Output of a DFT surrogate for materials that may not exist

amorphous Co58Si42 oxide | ML-r2SCAN (remark: a learned potential made the glass) | zero-frequency dielectric constant 7.7